# Neural-network predictions (not first-principles results)

When Zn3Ga15Ir5Pt (P6/mmm) is calculated with ML-r2SCAN meta-GGA, the density of states at the Fermi level is 0.295 per eV per atom. We ran ML-r2SCAN meta-GGA on Y3ZnSi2 (Pnma) and found that its density of states at the Fermi level is 0.503 per eV per atom. When La8CuGa2 (C2/m) is calculated with ML-r2SCAN meta-GGA, the density of states at the Fermi level is 0.86 per eV per atom. When Ni3Pd5Ag4 (P4/mmm) is calculated with ML-DFT (PBEsol), the density of states at the Fermi level is 0.90 per eV per atom.